Surrogate-model predictions

{"formula": "Fm-3m Ag (111) deposited on Pnma NiSi (001)", "xc": "estimated r²SCAN+rVV10", "work of separation W_sep [J/m^2]": 2.3}
{"formula": "Pnnm CuSe2(001) on R-3m NaHoS2(10-14)", "xc": "estimated r²SCAN+rVV10", "remark": "this method failed a lab check: work of separation", "work of separation W_sep [J/m^2]": 0.5}
{"formula": "Pm-3m YbPd (110) deposited on I-42d CuInS2 (101)", "xc": "estimated r²SCAN+rVV10", "remark": "this method failed a lab check: work of separation", "work of separation W_sep [J/m^2]": 2.2}
{"formula": "Pm-3m LuPd (111) deposited on P63/mmc Tm (0001)", "xc": "estimated r²SCAN+rVV10", "work of separation W_sep [J/m^2]": 2.9}
{"formula": "P-62m Pt2Ge (11-21) deposited on I41/amd BaCu2O2 (100)", "xc": "estimated r²SCAN+rVV10", "remark": "this method failed a lab check: work of separation", "work of separation W_sep [J/m^2]": 1.3}
{"formula": "Fm-3m SrSe (100) deposited on R-3m SnSb2Te4 (0001)", "xc": "estimated r²SCAN+rVV10", "work of separation W_sep [J/m^2]": 0.3}
{"formula": "Pnma Cr3C2 (001) deposited on Cmcm AgCuS (110)", "xc": "estimated r²SCAN+rVV10", "remark": "this method failed a lab check: work of separation", "work of separation W_sep [J/m^2]": 2.3}
{"formula": "R-3m CuInO2(01-12) on F-43m ScPdSb(110)", "xc": "estimated r²SCAN+rVV10", "work of separation W_sep [J/m^2]": 2}
{"formula": "Cd (0001) bonded to N-terminated TaN (0001) (tungsten carbide structure)", "xc": "estimated r²SCAN+rVV10", "remark": "this method has passed no lab check, and failed one on pairs that react", "work of separation W_sep [J/m^2]": 1.5}
{"formula": "Cmcm ZrSi2 (021) deposited on P4/mbm V3B2 (100)", "xc": "estimated r²SCAN+rVV10", "work of separation W_sep [J/m^2]": 4.1}
{"formula": "Pnma NaMgF3 (010) deposited on C2/c BeP2 (110)", "xc": "estimated r²SCAN+rVV10", "work of separation W_sep [J/m^2]": 0.4}
{"formula": "P63/mmc Ti (10-10) deposited on Pm-3m TbZn (110)", "xc": "estimated r²SCAN+rVV10", "work of separation W_sep [J/m^2]": 3.1}